These notes report only estimates from a machine-learned model of what the named methods would give, not calculations or measurements. Some random noise has been added.

Surrogate HSE06 hybrid DFT predicts the association energy (positive if bound) for neutral pair from neutral constituents for gold on a lattice site neighboring a ruthenium interstitial defect in Si-I to be 1.6 eV.
The predicted incremental binding energy (separate cluster and interstitial minus the combined complex, all neutral) for diamond-cubic Ge containing the Mn interstitial attached to a complex of one vacancy and two In on adjoining lattice sites, using surrogate HSE06 hybrid DFT, is 2.5 eV.
For the binding energy E_b (> 0 is attractive) for neutral pair from neutral constituents of Ti on a lattice site neighboring Na on a lattice site in α-Ge, surrogate HSE06 hybrid DFT yields 1.9 eV.
Turning to interstitial Na next to interstitial Ti in diamond-cubic Ge (Fd-3m), the surrogate HSE06 hybrid DFT Eb (neutral defects, energy released on pairing) amounts to 0.7 eV.
Property: pair binding energy (neutral defects, positive = bound); system: a pair made of Ge-site Y and W in an interstitial position in zinc-blende Si$_{0.5}$Ge$_{0.5}$ (an ordered alloy); surrogate HSE06 hybrid DFT value: 2.2 eV.
The surrogate HSE06 hybrid DFT data give the binding energy Eb for neutral defects (isolated defects minus complex) for a defect pair of a substitutional magnesium impurity at the germanium site and a substitutional tungsten impurity at the silicon site in zinc-blende SiGe (ordered alloy structure) as 2.10 eV.
This section concerns the Ru_i defect added to a vacancy decorated with three Al on adjacent substitutional sites in diamond cubic elemental silicon (Fd-3m) (remark: all defects neutral), whose stepwise interstitial binding energy in surrogate HSE06 hybrid DFT is 3.1 eV.
With exchange and correlation described by surrogate HSE06 hybrid DFT, the neutral-interstitial binding energy for a single H interstitial held at the vacancy-dopant cluster NV in diamond-cubic Ge (Fd-3m) is 2.4 eV.
The predicted capture energy (drop in energy on adding one neutral interstitial to the neutral cluster) for diamond-cubic Ge (Fd-3m) containing an interstitial O atom attached to a vacancy with three Mg on neighbouring lattice sites, using surrogate HSE06 hybrid DFT, is 3.94 eV.
Q: What is the surrogate HSE06 hybrid DFT binding energy (positive if they attract) (between neutral defects) for a defect pair of hafnium in an interstitial position and a substitutional carbon impurity in Si? A: about 0.3 eV.
[surrogate HSE06 hybrid DFT] The interstitial detachment energy (cost of moving the added interstitial far from the cluster, all species neutral) for the complex formed when an extra Ru atom between lattice sites joins a vacancy decorated with four Ga on adjacent substitutional sites in silicon is 2.1 eV.
In the surrogate HSE06 hybrid DFT description of an interstitial Mo atom trapped by a vacancy whose nearest neighbours include two Se in diamond cubic elemental silicon (remark: all defects neutral), the stepwise interstitial binding energy is 2.1 eV.
Surrogate HSE06 hybrid DFT association energy (positive means attraction) for neutral pair from neutral constituents for Au on Si's site next to Sc on Ge's site in zinc-blende SiGe (F-43m, an ordered alloy): about 1.3 eV.
